Surrogate-model predictions for materials that may not exist:

With ML-r2SCAN+rVV10 with HSE06 band edges, we obtain for Co on Sn's site in La3CuSnSe7 (space group P63) (remark: further charges may be stable) a charge-state transition level (0/-1) referenced to the VBM of 0.4 eV.
Calculations on a lithium atom occupying a zinc lattice site in Zn$_{2}$SiO$_{4}$ phase II with ML-r2SCAN with HSE06 band edges (remark: further charges may be stable) yield a charge-state transition level (0/-1) referenced to the VBM of 1.4 eV.
With ML-DFT-HSE06, we obtain for antisite cesium on the cadmium sublattice in hexagonal CsCdI$_{3}$ (space group P6$_{3}$/mmc, no. 194) (remark: further charges may be stable) a charge-state transition level (0/-1) referenced to the VBM of 0.5 eV.
With ML-r2SCAN with HSE06 band edges, we obtain for a silicon atom occupying a nitrogen lattice site in rhombohedral CsPt$_{2}$N$_{3}$ (space group R$\bar{3}$m, no. 166) (remark: further charges may be stable) a charge-state transition level (0/-1) referenced to the VBM of 1.3 eV.